Output of a DFT surrogate for real and hypothetical materials.

Formula	Theory	Remark	Valence offset (film less substrate) [eV]
Ba₂Bi₂O₅(101̄) covered by PtS(101)	ML-r²SCAN+rVV10 with HSE06 band edges	-	1.1
R-3m RbLaO2(0001) on I4/mmm Nd2O2Te(102)	ML-r²SCAN+rVV10 with HSE06 band edges	4f levels left out	1.3
cubic CdSe(110) covered by PbF₄(001)	ML-r²SCAN+rVV10 with HSE06 band edges	-	-3.6
CaMg₂Bi₂(011̄1) covered by Ba₃Nb₂O₈(0001), coincidence cell 4	ML-r²SCAN+rVV10 with HSE06 band edges	-	-5.0
Pnnm OsP2(001) on P63/mmc GaS(0001)	ML-r²SCAN+rVV10 with HSE06 band edges	-	1.0
Li₂O(111) covered by ZnCN₂(110)	ML-r²SCAN+rVV10 with HSE06 band edges	-	-0.8
Fm-3m CaO(100) on I-42d AgAlS2(110)	ML-r²SCAN+rVV10 with HSE06 band edges	-	-0.7
ZnGa₂Se₄(001) covered by SrWO₄(112), coincidence cell 2	ML-r²SCAN+rVV10 with HSE06 band edges	-	-3.3
PbTe(100) covered by LaTaO₄(001)	ML-r²SCAN+rVV10 with HSE06 band edges	-	-3.0
CsF(100) covered by Ho₂O₂Se(0001), coincidence cell 2	ML-r²SCAN+rVV10 with HSE06 band edges	4f levels left out	4.5
AlInP₂(001) [zincblende (100)] covered by KCl(100)	ML-r²SCAN+rVV10 with HSE06 band edges	-	-3.2
SnS₂(0001) covered by SnSe₂(0001)	ML-r²SCAN+rVV10 with HSE06 band edges	-	0.9
KLaO₂(0001) covered by AlNbO₄(201̄)	ML-r²SCAN+rVV10 with HSE06 band edges	-	-3.3
In₄Se₃(010) covered by RbErO₂(101̄4)	ML-r²SCAN+rVV10 with HSE06 band edges	4f levels left out	-1.6
BaTe(100) covered by B(101̄1)	ML-r²SCAN+rVV10 with HSE06 band edges	-	1.1
Y₃Al₅O₁₂(110) covered by TbAsO₄(110)	ML-r²SCAN+rVV10 with HSE06 band edges	4f levels left out	-1.0
BeSe(100) covered by cubic CdS(111)A	ML-r²SCAN+rVV10 with HSE06 band edges	-	-0.8
F-43m DyNiSb(100) on I-42d ZnSnAs2(110)	ML-r²SCAN+rVV10 with HSE06 band edges	4f levels left out	0.4
Ca₄P₂O(101) covered by Sb₂AsS₂(201̄)	ML-r²SCAN+rVV10 with HSE06 band edges	-	0.3
CsAuCl₃(112) covered by AlSb(110)	ML-r²SCAN+rVV10 with HSE06 band edges	-	0.6
K₃P(101̄0) covered by SrSnO₃(001)	ML-r²SCAN+rVV10 with HSE06 band edges	-	-3.2
Ca₂Pt₃O₈(0001) covered by RbF(100)	ML-r²SCAN+rVV10 with HSE06 band edges	-	-3.5
Cd₂GeAs₄(001) covered by Na₂Te(111)	ML-r²SCAN+rVV10 with HSE06 band edges	-	-0.9
YN(100) covered by Cu₂CdSiTe₄(001)	ML-r²SCAN+rVV10 with HSE06 band edges	-	0.3